# Learned estimates of DFT results for known or invented materials (not simulated directly)

[ML-r²SCAN+U+rVV10] (0001)-oriented TlZnInCl6 surface (P312): valence band maximum below the vacuum level = 6.74 eV
[ML-DD-RSH-CAM] Ag2BeSiTe4 (I-42m), Ag monovacancy (V_Ag) (remark: further charges may be stable): (0/-) acceptor level above the valence band = 0.04 eV
[ML-HSE06] CsLa2FeGeO7 (C2), (100) surface, from the bulk band edges: valence band maximum below the vacuum level = 4.38 eV
[ML-HSE06] (110)-oriented TiMnIrGe surface (F-43m), from the bulk band edges: valence band maximum below the vacuum level = 4.30 eV
[ML-r²SCAN with HSE06 band edges] BaTiN2 (Pbca), Ni on the Ba site (Ni_Ba), Δμ at the growth limit of lowest defect ΔH_f (remark: further charges may be stable): energy of defect formation with the Fermi level at the gap centre = 3.15 eV
[ML-r²SCAN+rVV10] (01-16)-oriented Ni2SeS3 surface (P-3m1): vacuum work function = 5.60 eV
[ML-r²SCAN+rVV10 with HSE06 band edges] Sb(0001)–PbO(001) interface: n-SBH = 1.26 eV
[ML-r²SCAN+rVV10] Pd2HfMg (Pmma): B_0 = 132 GPa
[ML-r2SCAN] Th3Ta2Al4 (P-62m): formation enthalpy = -0.26 eV/atom
[ML-HSE06] Sc3Ce2O10 (Fm-3c): estimated band-gap energy = 0.03 eV
[ML-HSE06 with spin–orbit coupling] InxGa1−xAs (x = 0.875)/ZnxCd1−xSe (x = 0.5) heterostructure on In0.375Ga0.625As(001) (remark: this method failed a lab check): E_v(In0.875Ga0.125As) - E_v(Zn0.5Cd0.5Se) = 0.97 eV
[ML-r2SCAN] BaLaScZrO6 (Pc): formation enthalpy = -3.70 eV/atom